Surrogate-model predictions

At the ML-r²SCAN+rVV10 level, Co(0001) on HfN(001) (rock salt structure) (remark: this method has passed no lab check, and failed one on pairs that react) shows a work of separation of 3.33 J/m2.
According to ML-r²SCAN+rVV10, Cmcm SrSn(001) on P-3m1 TiSe2(0001) has a work of separation of 0.95 J/m2.
According to ML-r²SCAN+rVV10, Bi2OS2(001) [P4/nmm]/SiC(110) [F-43m] has a work of separation of 1.32 J/m2.
At the ML-r²SCAN+rVV10 level, HfB2(10-11) [P6/mmm]/TeO2(100) [P41212] (remark: this method failed a lab check: work of separation) shows a work of separation of 1.52 J/m2.